Estimated by a model fitted to DFT

hexagonal BN, interstitial chromium (Crᵢ) diffusion, q=0
functional: ML-predicted r2SCAN
migration barrier: 0.34 eV

fluorite-type NiSi₂, vacancy-mediated tungsten diffusion on the nickel sublattice
functional: ML-r2SCAN
migration barrier: 3.33 eV

rhombohedral LaAlO₃, interstitial selenium (Seᵢ) diffusion, q=0
functional: surrogate r2SCAN
migration barrier: 1.24 eV

TiO2 (P42/mnm), Cr migration by the interstitial mechanism, rutile, charge +2
functional: surrogate HSE06
migration barrier: 1.6 eV

Si (Fd-3m), Au migration by the vacancy mechanism, diamond-cubic, on Si's site, paired with a vacancy of Si, charge +1
functional: ML-predicted r2SCAN
migration barrier: 1.17 eV

zinc blende ZnTe, interstitial silicon (Siᵢ) diffusion, q=+1
functional: ML-predicted r2SCAN
migration barrier: 0.68 eV

SrTiO3 (I4/mcm), As migration by the interstitial mechanism, tetragonal, charge +5
functional: ML-predicted r2SCAN
migration barrier: 1.8 eV

CdTe (F-43m), F migration by the interstitial mechanism, zinc-blende, charge -1
functional: ML-estimated HSE06
migration barrier: 0.94 eV